Rough figures, taken from calculations and perturbed at random

| Crystal | Space group | System | Method | Remark | Binding energy E<sub>b</sub> (Fermi level at the host's own trapped hole's level, positive = bound) [eV] |
|---|---|---|---|---|---|
| monoclinic ordered Hf<sub>0.5</sub>Zr<sub>0.5</sub>O<sub>2</sub> | Pc | O–O complex (O<sub>i</sub>–O<sub>i</sub>), ordered alloy phase | approximate HSE | the host may rearrange around O_i–O_i(+4); O_i–O_i(+4) may not be converged; the host may rearrange around O_i(+2) | 0.28 |